Q: What does ML-r2SCAN with HSE06 band edges give for the RhIn/SiGe(110) metal-semiconductor junction (remark: this method failed a lab check)?
A: The ΦBn is 0.78 eV.

Q: What does ML-r2SCAN+U give for HgMnRuO6 (space group P312) (at 300 K)?
A: The lattice thermal conductivity κ_pure of isotopically pure material is 4.6 W m⁻¹ K⁻¹.

Q: What does ML-r2SCAN+rVV10 give for O12H14I2N2 (space group #14)?
A: The effective mass (holes) is 13.6 m_0.

Q: What does ML-DFT (r2SCAN) give for ordered LiSrSb0.75As0.25 (space group #26)?
A: The bulk elastic modulus is 35.5 GPa.

Q: What does ML-hybrid DFT (HSE06) give for the (121) Fr2Al12Sb2C5S14 surface (space group #82) (from the bulk band edges)?
A: The ionization potential (IP) is 6.20 eV.

Task: estimate the ML-DFT (r2SCAN) result for RbMgScTe3 (space group #11) (remark: without LO-TO splitting).
Answer: highest Γ-point phonon frequency 305 1/cm

Task: estimate the ML-r2SCAN+rVV10 result for Fd-3m Si(110) with a Pnma Sb2Se3(100) overlayer (remark: this method failed a lab check).
Answer: ideal work of separation 1.23 J m-2

Task: estimate the ML-r2SCAN+rVV10 result for Hg4Sc5In3S16 (space group P2).
Answer: predicted electronic band gap 1.54 eV

Q: What does ML-r2SCAN with HSE06 band edges give for Ti5Sn3 on BP(001) (remark: this method failed a lab check)?
A: The ΦBn is 0.94 eV.

Q: What does ML-r2SCAN+rVV10 give for P3_121 Se(10-10) with a P-3m1 SnSe2(0001) overlayer (remark: this method failed a lab check)?
A: The ideal work of separation is 0.22 J m-2.

Task: estimate the ML-DFT (r2SCAN) result for KCd4Fe12Co3Cu3Au2 (space group #123).
Answer: plasma frequency 4.74 eV

Task: estimate the ML-r2SCAN+rVV10 result for C2H3ClCuN (space group Pnma).
Answer: electron effective mass m* 2.44 m_0

Q: What does ML-DFT (r2SCAN) give for the crystalline VN–amorphous HfO2 interface (remark: a learned potential made the glass)?
A: The work of adhesion Wad for rigid separation is 1.80 J m-2.

Task: estimate the ML-r2SCAN+rVV10 result for P63/mmc MoSe2(0001) on Im-3m K(110), fit 3 (remark: this method failed a lab check).
Answer: ideal work of separation 0.62 J m-2

Task: estimate the ML-r2SCAN+rVV10 result for K2TiSeS2 (space group #63).
Answer: effective mass (holes) 0.72 m_0

Task: estimate the ML-hybrid DFT (HSE06) result for HfInO4 (space group #12).
Answer: high-frequency dielectric constant ε∞ 3.68